crystal, symmetry, system, method, remark, result
Pb3Mg deposited on a-ZrO2, -, -, ML-DFT-r2SCAN, a learned potential made the glass; this method failed a lab check, effective work function 3.7 eV
amorphous Al0.48Si0.33Ta0.19O1.86, -, -, ML-DFT-HSE06, a learned potential made the glass, predicted gap with tail states 5.0 eV
monoclinic HfZrO4 (001) [ferroelectric hafnia (100)] with a cubic antiperovskite Na3OCl (110) overlayer, -, -, ML-r2SCAN+rVV10 with HSE06 band edges, -, valence offset (film less substrate) 3.3 eV
Sr3ScRhO6, R-3c, -, ML-DFT-r2SCAN, -, mean linear thermal expansion at 300 K 11 ppm/K
Co3Cu3Pd4S8, "P3m1, trigonal", -, ML-r2SCAN+rVV10, -, formation energy -0.3 eV/atom
Y14Sc3Sn2N15, "P4/mmm, tetragonal", (110)-oriented surface, ML-DFT-r2SCAN, -, surface energy 1.1 J/m2
Sr0.5Ca0.5ZrO3/PbZr0.5Sn0.5O3 grown on LaScO3(001), -, -, an ML model of a dielectric-dependent hybrid + SOC, this method failed a lab check, electron barrier from the first layer into the second -1.6 eV
crystalline Hf3TiC4 deposited on a-HfO2, -, -, ML-DFT-r2SCAN, a learned potential made the glass, unrelaxed work of separation 1.9 J/m²
Ti3As4, "C2/m, monoclinic", "neutral titanium vacancy, Ti-rich growth conditions", ML-DFT-r2SCAN, -, formation energy 3.3 eV
K3Ca2USe6, "P2_1/m, monoclinic", -, ML-r2SCAN+rVV10, -, bulk modulus 33 GPa
I-42m Cu2ZnSiTe4(110) on Cmcm Al2TiO5(010), -, -, ML-r2SCAN+rVV10, this method failed a lab check, work of separation 0.4 J/m²
MoAl8, "I4/mmm, tetragonal", -, ML-PBEsol + SOC, -, phonon-limited resistivity at 300 K 21 μΩ cm
In0.375Al0.625P/Si grown on GaP(001), -, -, ML-HSE06 + SOC, this method failed a lab check, hole barrier from the first layer into the second -0.4 eV
amorphous Sr0.63Zn0.37O, -, -, ML-r2SCAN with HSE06's shift, a learned potential made the glass; this method failed a lab check, predicted Tauc gap 3.2 eV
bilayer NbO4Br, -, -, ML-r2SCAN+rVV10, this method failed a lab check, work of separation 0.35 J/m²
Ni3Pt on amorphous SiO2, -, -, ML-DFT-r2SCAN, a learned potential made the glass, unrelaxed work of separation 0.7 J/m²
Ti8O13, "R-3, rhombohedral", (11-23)-oriented surface, ML-DFT-r2SCAN, -, ionization energy 3.6 eV
amorphous Se0.66Si0.28Sb0.06, -, -, ML-DFT-HSE06, a learned potential made the glass, predicted gap without tail states 2.8 eV
Th2ZrIr, "P2_1/m, monoclinic", -, ML-DFT-PBEsol, -, phonon-limited resistivity at 300 K 54 μΩ cm
Rb3UAg2Te6As, P1, -, ML-DD-r2SCANH with spin-orbit coupling, -, predicted band gap 1.1 eV
cubic SrO (100) with a tetragonal TbPO4 (100) overlayer, -, -, ML-r2SCAN+rVV10 with HSE06 band edges, 4f levels left out, valence offset (film less substrate) -2.0 eV
Ca4As2O9, "P-1, triclinic", (10-1)-oriented surface, ML-r2SCAN+U, -, ionization energy 6.1 eV
film of ScB2 on SiGe (001), -, -, ML-DFT-r2SCAN, -, interface energy 1.3 J/m²
Sr3Al24Zn6In3Ge5, "P4/nmm, tetragonal", -, ML-DFT-r2SCAN, -, bulk modulus 69 GPa
Al5Ga5SiPd, "Pmn2_1, orthorhombic", (230)-oriented surface, ML-DFT-r2SCAN, -, surface energy 0.8 J/m2
film of cubic Fe (100) on hexagonal MoSe2 (0001), -, -, ML-r2SCAN+rVV10, this method failed a lab check, work of separation 1.1 J/m²
Ba5Zn2AgWO11, "C2/m, monoclinic", -, ML-DFT-r2SCAN, without LO-TO splitting, highest zone-center phonon frequency 750 cm-1
SrPrMn2O5, "P4/mmm, tetragonal", -, ML-DFT-HSE06, 4f levels left out, predicted band gap 0.0 eV
Ba2PtSi3, "Fmmm, orthorhombic", (011)-oriented surface, ML-DFT-r2SCAN, -, work function 2.7 eV
film of ErBi on ZnO (0001), -, -, ML-r2SCAN with HSE06 band edges, this method failed a lab check; 4f levels left out, electron barrier -0.7 eV
film of Ti3Sb on BP (110), -, -, ML-DFT-r2SCAN, -, interface energy 0.4 J/m²
C9H8Br2O3, "P2_1, monoclinic", -, ML-DFT-r2SCAN, -, mean electron effective mass 6 m_e